Estimated by a model fitted to DFT

ErAs(100) (Fm-3m) with a Bi(0001) (R-3m) overlayer | surrogate r2SCAN+rVV10 | interfacial work of separation 0.52 J m⁻²